Surrogate-model predictions

According to surrogate HSE06, interstitial iron beside molybdenum at a titanium site in anatase TiO2 (remark: shallow levels aren't counted) has a transition level below conduction band (+3/+2) of 0.97 eV.
According to ML-HSE06, Li on the In site next to Zr substituting for Zn in crystalline InGaZnO4, with Ga and Zn ordered in rows (remark: shallow levels aren't counted) has a transition level below conduction band (+1/0) of 2.48 eV.
According to estimated HSE06, the first-neighbour pair formed by the Se-on-C substitution and the S-on-C substitution in 4H-SiC (remark: shallow levels aren't counted) has a distance of the +4/+2 level below the conduction band of 1.54 eV.
At the estimated HSE06 level, Li on Ga's site next to Nb on Ga's site in wurtzite GaN [P63mc] (remark: shallow levels aren't counted) shows a CBM-referenced depth of ε(+1/0) of 2.84 eV.
According to estimated HSE06, substitutional N on the O site paired with a single S atom replacing O at nearest-neighbour distance in HfZrO4 [Pc] (an ordered alloy) (remark: shallow levels aren't counted) has a ε(+5/+3) measured down from the conduction band edge of 4.2 eV.
At the ML-estimated HSE06 level, a complex of the Ni interstitial and Ti on the Hf sublattice at nearest-neighbour separation in baddeleyite-type HfO2 (remark: shallow levels aren't counted) shows a transition level below conduction band (+3/+2) of 4.65 eV.
At the estimated HSE06 level, Re on Al's site next to Sr on Al's site in corundum (Al2O3) (remark: shallow levels aren't counted) shows a -1/-2 thermodynamic level below the CBM of 1.18 eV.
At the surrogate HSE06 level, the first-neighbour pair formed by the As_O substitutional defect and a single S atom replacing O in alpha-quartz SiO2 (remark: shallow levels aren't counted) shows a +1/0 level below the conduction band minimum of 4.38 eV.
At the ML-estimated HSE06 level, the Mo-on-In substitution with Cu occupying one In site as its nearest neighbour in cubic In2O3 (remark: shallow levels aren't counted) shows a transition level below conduction band (+2/+1) of 1.64 eV.
At the ML-estimated HSE06 level, S at a site normally held by O in the first coordination shell of interstitial Be in beta-Ga2O3 [C2/m] (remark: shallow levels aren't counted) shows a transition level below conduction band (+4/+2) of 3.08 eV.
According to estimated HSE06, W on La's site next to a vacancy of O in hexagonal La2O3 [P-3m1] (remark: shallow levels aren't counted) has an energy of the +3/+2 transition below the conduction band bottom of 1.7 eV.
According to estimated HSE06, a complex of a P atom occupying a Si site and a Fe_i interstitial in zinc-blende SiGe (an ordered alloy) (remark: shallow levels aren't counted) has a transition level below conduction band (+1/0) of 0.01 eV.
At the ML-predicted HSE06 level, one Fe atom in an interstitial position immediately neighbouring one Cr atom in an interstitial position in silicon (remark: shallow levels aren't counted) shows a transition level below conduction band (+2/+1) of 0.71 eV.
At the ML-HSE06 level, Ga substituting for O and substitutional Cu on the Ge site on neighbouring sites in quartz-type GeO2 (remark: shallow levels aren't counted) shows a transition level below conduction band (-1/-2) of 0.87 eV.